Approximate values from a learned model:

[ML-r2SCAN+rVV10 and r2SCAN] PtSnSe [Pca21]: αe = 0.12